{"formula": "amorphous Ti53Ga31Si16 oxide", "xc": "ML-r2SCAN with HSE06's shift", "remark": "a learned potential made the glass; this method failed a lab check", "estimated Tauc gap [eV]": 4.3}
{"formula": "a-(ZrO2)0.889(Y2O3)0.111", "xc": "ML-r2SCAN with HSE06's shift", "remark": "a learned potential made the glass; this method failed a lab check", "estimated Tauc gap [eV]": 5.1}
{"formula": "amorphous Y91Zr9 oxynitride with 40% N", "xc": "ML-r2SCAN with HSE06's shift", "remark": "a learned potential made the glass; this method failed a lab check", "estimated Tauc gap [eV]": 3.1}
{"formula": "a-Ge19As45S36", "xc": "ML-r2SCAN with HSE06's shift", "remark": "a learned potential made the glass; this method failed a lab check", "estimated Tauc gap [eV]": 1.3}
{"formula": "a-Al0.95P0.05O1.393N0.105", "xc": "ML-r2SCAN with HSE06's shift", "remark": "a learned potential made the glass; this method failed a lab check", "estimated Tauc gap [eV]": 5.4}
{"formula": "a-(ZrO2)0.851(Ta2O5)0.149", "xc": "ML-r2SCAN with HSE06's shift", "remark": "a learned potential made the glass; this method failed a lab check", "estimated Tauc gap [eV]": 4.9}
{"formula": "amorphous Ta59Nb22Ge10Bi9 oxide", "xc": "ML-r2SCAN with HSE06's shift", "remark": "a learned potential made the glass; this method failed a lab check", "estimated Tauc gap [eV]": 4.4}
{"formula": "a-(ZrO2)0.566(Nb2O5)0.156(SnO2)0.277", "xc": "ML-r2SCAN with HSE06's shift", "remark": "a learned potential made the glass; this method failed a lab check", "estimated Tauc gap [eV]": 4.2}